Estimated by a model fitted to DFT

estimated r2SCAN+rVV10 run on Cu₁₅Si₄(100) deposited on Hf(10-10) finished: work of separation = 3.93 J/m2
estimated r2SCAN+rVV10 run on Al(111) deposited on V₃Si(111) finished: work of separation = 3.44 J/m2
estimated r2SCAN+rVV10 run on Cu₃Au(111) deposited on IrSi(011) (MnP structure) (remark: this method has passed no lab check, and failed one on pairs that react) finished: work of separation = 2.89 J/m2
estimated r2SCAN+rVV10 run on RuTe₂(100) deposited on LaOCl(001) finished: work of separation = 0.23 J/m2
estimated r2SCAN+rVV10 run on K₂S(110) deposited on AlInAs₂(100) [zincblende (110)] finished: work of separation = 0.75 J/m2
estimated r2SCAN+rVV10 run on P63/mmc Hf(0001) on P63mc AlN(11-20) (remark: this method failed a lab check: work of separation) finished: work of separation = 2.79 J/m2
estimated r2SCAN+rVV10 run on Li(100) deposited on SiC(100) (F-43m) (remark: this method failed a lab check: work of separation) finished: work of separation = 3.66 J/m2
estimated r2SCAN+rVV10 run on LaSn₃(110) deposited on KHoS₂(10-14) (remark: this method failed a lab check: work of separation) finished: work of separation = 0.82 J/m2